# Machine-learning estimates

Ag10Ba5Te4Se6 in Pnma, orthorhombic, (001) surface plane by ML-DFT (r2SCAN) → surface energy per unit area 0.5 J/m^2